These notes report only estimates from a machine-learned model of what the named methods would give, not calculations or measurements. Some random noise has been added.

For an extra Ti atom between lattice sites at the interface that SiGe(001) forms with NiSi2 (remark: an idealized interface), ML-r2SCAN gives the bulk-to-interface transfer energy (dopant energy at the best interface site minus that in the semiconductor) as -2.2 eV.
With the ML-r2SCAN functional, the segregation energy per atom (most stable interface position minus a position inside the semiconductor) for interstitial Mo at the buried interface of ErAs-covered Ge(110) (remark: an idealized interface) works out to about -2.81 eV.
Here the interfacial segregation energy for the Zn interstitial at an interface site in the Ti3Rh5/SiGe(110) stack (remark: an idealized interface) is given by ML-r2SCAN as about -2.51 eV.
For an interstitial Sc atom sitting between the Na film and the Si(001) surface (remark: an idealized interface), the ML-r2SCAN segregation energy (best interface site versus semiconductor bulk, negative values favour pile-up) is about -1.65 eV.
With the ML-r2SCAN functional, the dopant segregation energy for an interface between Os (hcp) and Si(111) containing a single Ge atom replacing Si (remark: an idealized interface) works out to about 0.2 eV.
If ML-r2SCAN is used for interstitial Ni placed at the YSi-on-Ge(110) interface (remark: an idealized interface), the resulting interface segregation energy (lowest-energy interface site minus semiconductor bulk site) is -2.1 eV.
Note that the ML-r2SCAN energy of segregation (dopant at the optimal interface site minus dopant in the semiconductor) for a single Fe interstitial located at the Si(110)/VGe2 boundary (remark: an idealized interface) is about -2.9 eV.
ML-r2SCAN | substitutional As on the Si site in the interfacial region of Sr/Si(001) (remark: an idealized interface) | dopant segregation energy | -1.47 eV
In the case of Hf at an interstitial site in the interfacial region of TiOs (relaxed from COD 1537945)/Si(111) (remark: an idealized interface), the energy of segregation (dopant at the optimal interface site minus dopant in the semiconductor) from ML-r2SCAN is -3.21 eV.
For a single Al interstitial at the interface of Ti5Ge3 on Ge(001) (remark: an idealized interface), ML-r2SCAN gives the interface segregation energy (referenced to the dopant inside the semiconductor, negative if the best interface site attracts it) as about -2.7 eV.
